Surrogate-model predictions for known or invented materials (not calculations):

ML-r²SCAN gives Ta3Rh on amorphous SiO2 (remark: a learned potential made the glass; this method failed a lab check) an effective gate work function φ_m,eff of 4.08 eV.
ML-r²SCAN gives an AgHf/amorphous Al2O3 gate stack (remark: a learned potential made the glass; this method failed a lab check) an effective gate work function φ_m,eff of 3.78 eV.
ML-r²SCAN gives a BaSb/amorphous HfO2 gate stack (remark: a learned potential made the glass; this method failed a lab check) an effective gate work function φ_m,eff of 3.43 eV.
ML-r²SCAN predicts that Zr3Sn on amorphous HfSiO4 with 2 O/nm² between them (remark: a learned potential made the glass; this method failed a lab check) has an effective gate work function φ_m,eff of 4.03 eV.